# Values estimated by a neural network for possibly hypothetical materials (not calculations)

Task: estimate the ML-HSEsol result for tetragonal ClSbSr2 [I4_1/amd].
Answer: static relative permittivity 13